Estimates for ideal, clean interfaces

Pnma IrGe(011) deposited on Fm-3m LiF(100) was studied in ML-predicted r2SCAN+rVV10 (remark: this method failed a lab check: work of separation), where its work of separation (WoS) equals 0.39 J/m2.
Fm-3m Al(100) deposited on P6/mmm TiB2(0001) was studied in ML-predicted r2SCAN+rVV10, where its work of separation (WoS) equals 4.4 J/m2.
Within ML-predicted r2SCAN+rVV10, Cmcm ZrGe2(001) deposited on Pnma Ni3B(011) is found to have a work of separation (WoS) of 3.65 J/m2.
P63mc CuI(11-20) deposited on F-43m ErAuSn(110) was studied in ML-predicted r2SCAN+rVV10, where its work of separation (WoS) equals 1.07 J/m2.
Within ML-predicted r2SCAN+rVV10, Pnma Cr3C2(001) deposited on P4/mmm FeNi(100) is found to have a work of separation (WoS) of 4.87 J/m2.
P42/mnm SnO2(110) deposited on Pnma Ca3SiO(001) was studied in ML-predicted r2SCAN+rVV10, where its work of separation (WoS) equals 2.24 J/m2.
Cmce Ba2PdF6(100) on Ima2 Ba2In2O5(100) was studied in ML-predicted r2SCAN+rVV10, where its work of separation (WoS) equals 1.81 J/m2.
Pnma IrGe(101) deposited on Cmcm TaB(010) was studied in ML-predicted r2SCAN+rVV10, where its work of separation (WoS) equals 4.89 J/m2.
I4/mmm Gd2BiO2(001) on P63/mcm Zr5Ge3(10-10) was studied in ML-predicted r2SCAN+rVV10, where its work of separation (WoS) equals 2.7 J/m2.
Within ML-predicted r2SCAN+rVV10, Pnma P2O5(100) deposited on Cmc21 HfGeTe4(010) is found to have a work of separation (WoS) of 0.13 J/m2.
Pm-3m FeNi3(110) on P42/mnm RuO2(100) was studied in ML-predicted r2SCAN+rVV10, where its work of separation (WoS) equals 3.15 J/m2.
Within ML-predicted r2SCAN+rVV10, P42/mnm SnO2(100) deposited on Fm-3m AgBr(110) is found to have a work of separation (WoS) of 0.77 J/m2.
Within ML-predicted r2SCAN+rVV10, P4/mmm NbRu(101) deposited on Pm-3m YMg(111) is found to have a work of separation (WoS) of 2.82 J/m2.
Pm-3m LaPd3(100) on Im-3m Cr(110) was studied in ML-predicted r2SCAN+rVV10, where its work of separation (WoS) equals 3.9 J/m2.
Within ML-predicted r2SCAN+rVV10, Fm-3m PrH2(111) on I41md NbP(001) is found to have a work of separation (WoS) of 2.57 J/m2.
R-3m PtTe(0001) on P-3m1 Ta2C(10-10) was studied in ML-predicted r2SCAN+rVV10, where its work of separation (WoS) equals 2.58 J/m2.
Within ML-predicted r2SCAN+rVV10, Fm-3m Cu(110) on R-3c Ni3C(01-12) is found to have a work of separation (WoS) of 4.13 J/m2.
Fd-3m LaRh2(100) deposited on Fm-3m BaTe(100) was studied in ML-predicted r2SCAN+rVV10 (remark: this method failed a lab check: work of separation), where its work of separation (WoS) equals 1.18 J/m2.
Within ML-predicted r2SCAN+rVV10, R-3m HgIn(10-14) on C2/m Ni3Sn4(20-1) is found to have a work of separation (WoS) of 1.82 J/m2.
Fm-3m Co2MnGe(100) deposited on Fd-3m TiW(100) [bcc (100)] was studied in ML-predicted r2SCAN+rVV10, where its work of separation (WoS) equals 5.13 J/m2.
Within ML-predicted r2SCAN+rVV10, P63/mmc Ti2InN(0001) deposited on R-3m La2GeI2(0001) (remark: this method failed a lab check: work of separation) is found to have a work of separation (WoS) of 0.62 J/m2.
Pm-3m YAg(110) deposited on I4/mmm Pa(110) was studied in ML-predicted r2SCAN+rVV10, where its work of separation (WoS) equals 2.59 J/m2.
Within ML-predicted r2SCAN+rVV10, Ir(001) on B-terminated ScB2(0001) (remark: this method has passed no lab check, and failed one on pairs that react) is found to have an interfacial cleavage energy of 5.89 J/m2.
Fm-3m Pd(111) deposited on Pmmn Cu3Al(001) was studied in ML-predicted r2SCAN+rVV10, where its work of separation (WoS) equals 3.87 J/m2.
Within ML-predicted r2SCAN+rVV10, P-6m2 LiPd(10-11) deposited on Fm-3m Th(111) is found to have a work of separation (WoS) of 2.38 J/m2.
Pmc21 AlGaN2(010) [wurtzite (10-10)] deposited on R-3m RbDyS2(0001) was studied in ML-predicted r2SCAN+rVV10, where its work of separation (WoS) equals 0.32 J/m2.
Within ML-predicted r2SCAN+rVV10, Fm-3m MgO(100) deposited on P212121 KAs(001) is found to have a work of separation (WoS) of 0.3 J/m2.
Within ML-predicted r2SCAN+rVV10, Cmcm ScGe(010) deposited on P63/mmc V2GaC(10-10) is found to have a work of separation (WoS) of 1.53 J/m2.
Pm-3m BaNbO3(111) deposited on Pm-3m SrMg(111) was studied in ML-predicted r2SCAN+rVV10, where its work of separation (WoS) equals 2.06 J/m2.
I4/mmm Sr2TiO4(001) deposited on F-43m YNiSb(100) was studied in ML-predicted r2SCAN+rVV10, where its work of separation (WoS) equals 1.11 J/m2.
Fm-3m Ni(100) deposited on Pmmn Cu3Sn(100) was studied in ML-predicted r2SCAN+rVV10, where its work of separation (WoS) equals 3.67 J/m2.
Pmmn Cu3Al(100) deposited on Pm-3m Cu3Au(111) was studied in ML-predicted r2SCAN+rVV10, where its work of separation (WoS) equals 3.37 J/m2.